rhombohedral Co2PtIn2 [R3m] by ML-r2SCAN => shear modulus G 42.5 GPa
triclinic NbSb3RuO10 [P-1], calculated at 300 K by ML-r2SCAN => lattice thermal conductivity without isotope scattering 4.1 W m⁻¹ K⁻¹
Re3NiMo5O24 [Pmm2] by ML-r2SCAN+U => predicted band-gap energy 0.00 eV
glassy SiWSrOxNy (Si:W:Sr = 53:28:19, O:N = 81:19) by ML-r2SCAN with HSE06's shift (remark: a learned potential made the glass; this method failed a lab check) => predicted E_Tauc 3.99 eV
GaAs0.5P0.5/Si0.21875Ge0.6875Sn0.09375 on In0.25Ga0.75As(110) by ML-HSE06 + spin-orbit coupling (remark: this method failed a lab check) => conduction band lineup (second layer measured from the first layer) -0.07 eV
triclinic Rb18Ge5O4 [P1] by ML-r2SCAN => predicted band-gap energy 0.00 eV
K2BeSi4O10 [P21/c] by ML-r2SCAN => high-frequency dielectric constant 2.34
monoclinic Mg3B4O9 [Cc] by ML-r2SCAN => effective mass (holes) 9.7 m₀